Rh, Co as a dilute alloying solute by ML-r²SCAN -> solution energy relative to the elemental solute 0.16 eV
amorphous Y67Si28Al5 oxynitride with 17% N by ML-HSE06 (remark: a learned potential made the glass) -> predicted band gap including tail states 4.33 eV
GdY2I3Br3F3 (P-1) by ML-r²SCAN+rVV10 -> average electron effective mass 20.9 m₀
Rb5Zr3ON5 (Ima2) by ML-r²SCANh -> predicted band gap E_g 2.85 eV
Sc2Mo3Mn4Al3C6 (P-62m), (10-10) facet by ML-r²SCAN -> energy of hydrogen adsorption with the regularized-restored SCAN (r²SCAN) functional -0.65 eV
amorphous Si–Sc–Al–O–N (24.5 at.% Si, 7.9 at.% Sc, 3.6 at.% Al, 59.5 at.% O and 4.5 at.% N) by ML-r²SCAN (remark: a learned potential made the glass) -> energy of formation (E_form) -2.93 eV/atom
CeNi2Cu2In (Cmmm), (1 0 0) facet by ML-r²SCAN -> E_ads of CH3 (r2SCAN) 0.19 eV
K2RbMg8Cd4P9 (P21) by ML-r²SCAN -> bulk modulus B_0 46.3 GPa
Ni3Ge2S2 (R-3m) by ML-HSE06 -> predicted band gap E_g 0.00 eV
interface between Ta (110) and ZnWO4 (010) by ML-r²SCAN+rVV10 with HSE06 band edges -> Schottky barrier Φ_n 0.39 eV
Ba3W2O9 (P6/m) by ML-r²SCAN -> predicted band gap E_g 4.04 eV
CuInHfSe2S (Cmcm), (100) surface, from the bulk band edges by ML-r²SCAN+rVV10 -> ionization energy 4.78 eV
RbMgH3 (P63/mmc) by ML-r²SCAN -> isotope-pure κ_ph at room temperature, averaged over directions (BTE, r2SCAN) 7.8 W/m·K
Sb3As3Pt4Se2 (P-42m) by ML-r²SCAN+rVV10 -> modulus of rigidity (G) 42.1 GPa
Y2O2S (P-3m1), Ca on Y's site, in the growth that favours it most by ML-r²SCAN with HSE06 band edges (remark: further charges may be stable) -> defect formation enthalpy with the Fermi energy at midgap -0.07 eV
NaCa3LaCuH11 (P-3m1) by ML-HSE06 -> predicted band gap E_g 1.49 eV